crystal; symmetry; case; method; result
Y2SnF8; C2/m; -; ML-r2SCAN+rVV10; energy spacing of the two uppermost valence bands 1.88 eV
BaV₃O₈; Cm, monoclinic; -; ML-r2SCAN meta-GGA; volume magnetization μ_0M 0.07 T
Ru₆Pt₇Al₁₆; Fm3̄m, cubic; -; ML-r2SCAN meta-GGA; solar absorptance of an opaque sample 46 %
K₂SrCd₂Se₄; C2/m, monoclinic; -; ML-r2SCAN+rVV10; Poisson ratio 0.29
Rb2Mo3O9(PtO3); P63; -; ML-r2SCAN meta-GGA; first-order pressure coefficient of the electronic gap -7 meV/GPa
Ba₂Mg₁₂Sn₇; P6̄, hexagonal; -; ML-r2SCAN meta-GGA; longitudinal wave velocity 4.4 km s⁻¹
Ta₂IrPdGa₂; P6̄m2, hexagonal; -; ML-r2SCAN meta-GGA; Debye characteristic temperature 317 K
CaHfN₂; I4̄2d, tetragonal; -; ML-r2SCAN meta-GGA; SOC-corrected formation energy -1.6 eV/atom
Ba₂PtAuGa₄; Amm2, orthorhombic; -; ML-r2SCAN meta-GGA; wavelength at the reflectance minimum 445 nm
Ba3Al2VO9; P-3m1; -; ML-r2SCAN+U; magnetization M 0.06 μB/atom
Tb4Y2Cu3O12; I4/mmm; -; ML-r2SCAN meta-GGA; energy separation to the next conduction band of the same spin 0.0 eV
SrMo2TeO9; P21; at 300 K; ML-r2SCAN meta-GGA; percentage of lattice thermal conductivity from wave-like tunnelling 36
RhP₂; P4₃2₁2, tetragonal; -; ML-r2SCAN shifted to the HSE06 gap; real part of the complex refractive index at 589 nm 4.9
YPdO₃; P2₁/m, monoclinic; -; ML-r2SCAN + spin-orbit coupling; hole-band spin splitting 0.0 meV
Rh₅Mg₃; Cmmm, orthorhombic; -; ML-r2SCAN meta-GGA; 44 component of the elastic stiffness tensor in Voigt notation 94 GPa
Ta₂PtTe₆; C2/m, monoclinic; -; ML-r2SCAN meta-GGA; Debye velocity 1.5 km s⁻¹